Every entry in this file is a machine-learned estimate of what the listed functional would return, not a calculated or measured result. Some random noise has been added.

ML-estimated HSE06 puts the binding energy (positive if they attract) (between neutral defects) for a zirconium vacancy neighboring an interstitial gold atom (V_Zr–Au_i) in baddeleyite (ZrO2) at 6.66 eV.
Within ML-estimated r2SCAN, the interfacial dopant segregation energy for interstitial titanium at the Pt (fcc)/Ge(100) interface (remark: an idealized interface) comes to -2.82 eV.
For an overlayer of Sb(0001) on La₂SiO₅(100) with oxygen impurities at 1.9e14 cm⁻² at the buried interface (remark: not checked against measurements), the relaxed separation work (lower of the values for leaving the impurity on the film or on the substrate) at the ML-estimated r2SCAN level of theory is about 0.4 J/m².
With the ML-estimated r2SCAN+rVV10 functional, the work of separation for the Au(111)/WB(112) boundary decorated with hydrogen impurities at 6.9e14 cm⁻² (remark: this method has passed no lab check, and failed one on pairs that react) works out to about 1.88 J/m².
Modelling a Ta-for-Ge substitution adjacent to interstitial W in zinc-blende SiGe (ordered arrangement of the alloy atoms) with ML-estimated HSE06, one finds that the complex binding energy (energy released on pairing) for neutral pair from neutral constituents is 1.3 eV.
The ML-estimated HSE06 functional places the incremental binding energy (separate cluster and interstitial minus the combined complex, all neutral) for a single palladium interstitial trapped by a vacancy decorated with four N on adjacent substitutional sites in diamond-cubic germanium (No. 227) at 1.3 eV.
According to ML-estimated r2SCAN, the segregation energy per atom (most stable interface position minus a position inside the semiconductor) for the sulfur-on-Si substitution at the plane of contact between PdGa₅ and Si(110) (remark: an idealized interface) equals -2.5 eV.
